Surrogate-model predictions

surrogate DFT-HSE06 predicts that a complex of sodium replacing indium and hafnium replacing indium in InGaZnO4 (P2/m) (ordered alloy structure) has a binding energy (positive if they attract) (between neutral defects) of 3.02 eV.
surrogate DFT-HSE06 gives a complex of nitrogen at an interstitial site and tungsten replacing scandium in cubic Sc2O3 a binding energy (positive if they attract) (Fermi level at the conduction band's bottom) of 0.34 eV.
estimated DFT-HSE06 predicts that a complex of yttrium replacing gallium and sulfur replacing nitrogen in wurtzite GaN (P6_3mc) has a binding energy (positive if they attract) (Fermi level at the valence band's top) of -0.15 eV.
ML-DFT-HSE06 predicts that migration of the iron interstitial in 3C-SiC (F-43m) (+1 charge state) has a migration barrier of 2.55 eV.
estimated DFT-HSE06 predicts that a complex of fluorine at an interstitial site and magnesium replacing germanium in alpha-quartz GeO2 (P3_121) has a binding energy (positive if they attract) (Fermi level at the host's own trapped hole's level) of 0.43 eV.
ML-predicted DFT-HSE06 gives a complex of the oxygen vacancy and rhenium replacing aluminum in alpha-Al2O3 (R-3c) a binding energy (positive if they attract) (Re_Al(-2) + v_O(0) → Re_Al–v_O(-2)) of 2.57 eV.
estimated DFT-HSE06 gives a complex of lithium at an interstitial site and beryllium replacing molybdenum in molybdenite (MoS2) (P6_3/mmc) a binding energy (positive if they attract) (Be_Mo(-1) + Li_i(+1) → Be_Mo–Li_i(0)) of 0.79 eV.
estimated DFT-HSE06 gives a complex of niobium replacing gallium and sodium replacing gallium in zinc-blende GaAs (F-43m) a binding energy (positive if they attract) (Fermi level at the valence band's top) of 0.8 eV.
ML-DFT-HSE06 gives a complex of the tin vacancy and phosphorus replacing tin in tetragonal rutile SnO2 a binding energy (positive if they attract) (P_Sn(+1) + v_Sn(-3) → P_Sn–v_Sn(-2)) of 2.23 eV.
ML-DFT-HSE06 predicts that Ca on Ga's site next to Ti on In's site in CuAu-I ordered InGaAs2 (P-4m2) (an ordered alloy) has a binding energy (positive if they attract) (Ca_Ga(-1) + Ti_In(+1) → Ca_Ga–Ti_In(0)) of 0.39 eV.
ML-predicted DFT-HSE06 predicts that a complex of a substitutional gallium atom and a substitutional boron atom in diamond cubic Si (remark: shallow levels aren't counted) has a transition level above valence band (0/-1) of 0.21 eV.
estimated DFT-r2SCAN gives migration of the rhenium interstitial in orthorhombic YF3 (Pnma) (+3 charge state) a migration barrier of 2.17 eV.
ML-predicted DFT-HSE06 gives a complex of beryllium replacing zirconium and aluminum replacing zirconium in HfZrO4 (Pc) (ordered alloy structure) (remark: shallow levels aren't counted) a transition level above valence band (+1/0) of 0.82 eV.
ML-DFT-HSE06 gives Ca on Hf's site next to Ca on Hf's site in monoclinic HfO2 (P21/c) a binding energy (positive if they attract) (Ca_Hf(0) + Ca_Hf(0) + h⁺ → Ca_Hf–Ca_Hf(+1)) of 0.81 eV.
ML-estimated DFT-HSE06 gives Li on Zr's site next to interstitial Cu in monoclinic ZrO2 (P21/c) a binding energy (positive if they attract) (between neutral defects) of 6.56 eV.
estimated DFT-HSE06 predicts that a complex of the magnesium vacancy and iodine replacing oxygen in periclase (MgO) has a binding energy (positive if they attract) (between neutral defects) of 9.2 eV.
ML-DFT-HSE06 predicts that a complex of a carbon interstitial and a substitutional palladium atom in cubic diamond (C) has a binding energy (positive if they attract) (Pd_C(-1) + C_i(0) → Pd_C–C_i(-1)) of 4.29 eV.
ML-DFT-HSE06 predicts that As on In's site next to interstitial N in zinc-blende InP (F-43m) has a binding energy (positive if they attract) (As_In(+1) + N_i(0) → As_In–N_i(+1)) of 1.27 eV.
estimated DFT-r2SCAN predicts that migration of the copper interstitial in α-quartz SiO2 (P3_221) (neutral) has a migration barrier of 0.13 eV.
surrogate DFT-HSE06 gives Ge on W's site next to Hf on W's site in 2H-WSe2 (P63/mmc) a binding energy (positive if they attract) (Ge_W(0) + Hf_W(0) → Ge_W–Hf_W(0)) of 0.13 eV.
surrogate DFT-HSE06 predicts that a complex of sodium at an interstitial site and chromium at an interstitial site in sphalerite ZnSe has a binding energy (positive if they attract) (Cr_i(+2) + Na_i(+1) → Cr_i–Na_i(+3)) of -0.61 eV.
ML-DFT-HSE06 predicts that a complex of copper at an interstitial site and fluorine replacing oxygen in rhombohedral LaAlO3 has a binding energy (positive if they attract) (F_O(+1) + Cu_i(-1) → F_O–Cu_i(0)) of 0.59 eV.
ML-DFT-HSE06 predicts that a complex of tantalum replacing zinc and sulfur replacing oxygen in wurtzite ZnO (P6_3mc) (remark: shallow levels aren't counted) has a transition level above valence band (+3/+2) of 1.7 eV.
ML-estimated DFT-HSE06 predicts that Zr on Be's site next to interstitial Cl in wurtzite BeO (P63mc) (remark: shallow levels aren't counted) has a transition level above valence band (-1/-3) of 8.83 eV.
surrogate DFT-HSE06 gives a complex of beryllium at an interstitial site and carbon replacing fluorine in CaF2 (Fm-3m) (remark: shallow levels aren't counted) a transition level above valence band (+7/+5) of 2.9 eV.
surrogate DFT-HSE06 gives a complex of tantalum replacing indium and sodium replacing indium in c-In2O3 a binding energy (positive if they attract) (Fermi level at the host's own trapped hole's level) of 0.29 eV.
ML-predicted DFT-HSE06 gives a complex of niobium replacing silicon and nitrogen replacing oxygen in ZrSiO4 (I4_1/amd) (remark: shallow levels aren't counted) a transition level below conduction band (+6/+5) of 5.88 eV.
ML-predicted DFT-r2SCAN predicts that titanium-vacancy-assisted migration of titanium-site gold in C54 TiSi2 (Fddd) has a migration barrier of 4.55 eV.
ML-DFT-HSE06 predicts that a complex of a substitutional tellurium atom and a substitutional carbon atom in diamond-cubic Ge (Fd-3m) (remark: shallow levels aren't counted) has a transition level above valence band (+2/+1) of 0.37 eV.
surrogate DFT-HSE06 gives a complex of sulfur replacing nitrogen and cadmium replacing boron in c-BN a binding energy (positive if they attract) (Fermi level at the conduction band's bottom) of 0.62 eV.
ML-DFT-r2SCAN predicts that migration of the gold interstitial in orthorhombic Si2N2O (Cmc2_1) (neutral) has a migration barrier of 0.52 eV.
estimated DFT-HSE06 gives migration of the scandium interstitial in wurtzite AlN (P6_3mc) (+3 charge state) a migration barrier of 1.85 eV.